Approximate values from a learned model (not simulated directly):

[ML-r2SCAN] Mn in Au at 750 K: free energy of grain boundary segregation = -0.05 eV
[ML-r2SCAN] Ti with Bi in solid solution (800 K): free energy of grain boundary segregation = -0.38 eV
[ML-r2SCAN] Al with Ir in solid solution (900 K): free energy of grain boundary segregation = -0.62 eV
[ML-r2SCAN] Ru in Al at 550 K: free energy of grain boundary segregation = -0.48 eV
[ML-r2SCAN] Pt with Zr in solid solution (450 K): free energy of grain boundary segregation = -0.23 eV
[ML-r2SCAN] Ta with Mg in solid solution (800 K): free energy of grain boundary segregation = -0.63 eV
[ML-r2SCAN] Mo with Ir in solid solution (400 K): free energy of grain boundary segregation = -1.31 eV
[ML-r2SCAN] Co with S in solid solution (400 K): free energy of grain boundary segregation = -1.11 eV